ML estimates for real and hypothetical materials (not first-principles results):

Formula, Theory, Remark, Static dielectric constant ε_0
"amorphous SnO₂–MgO–In₂O₃ (54.3 mol% SnO₂, 39.4 mol% MgO, 6.4 mol% In₂O₃)", ML-r²SCAN, a learned potential made the glass, 13.7
"amorphous HfO₂–La₂O₃–TiO₂–SiO₂ (38.1 mol% HfO₂, 19 mol% La₂O₃, 22.6 mol% TiO₂, 20.2 mol% SiO₂)", ML-r²SCAN, a learned potential made the glass, 18.8
"amorphous HfO₂–TiO₂–Al₂O₃ (46.2 mol% HfO₂, 38.2 mol% TiO₂, 15.6 mol% Al₂O₃)", ML-r²SCAN, a learned potential made the glass, 18.7
amorphous Si₀.₇Hf₀.₃O₀.₈N₀.₈, ML-r²SCAN, a learned potential made the glass, 10.3
"amorphous In₂O₃–BaO (83.5 mol% In₂O₃, 16.5 mol% BaO)", ML-r²SCAN, a learned potential made the glass, 15.6
amorphous H₁₅N₃₁Si₅₄ (2.250 g/cc), ML-r²SCAN, a learned potential made the glass, 10.0
amorphous As₄₈Sb₂₄Se₂₈ (at.%), ML-r²SCAN, a learned potential made the glass, 21.9
"amorphous Zn₅₉Zr₂₂H₁₉ (at.%, 2.270 g/cc)", ML-r²SCAN, a learned potential made the glass, 17.1
amorphous La57Nb43 oxide, ML-r²SCAN, a learned potential made the glass, 22.9
amorphous Mg₃₆As₂₇Se₃₇ (at.%), ML-r²SCAN, a learned potential made the glass, 11.8
amorphous Te39Mg6Se55, ML-r²SCAN, a learned potential made the glass, 21.8
amorphous Ta49Al31Ge20 oxide, ML-r²SCAN, a learned potential made the glass, 11.7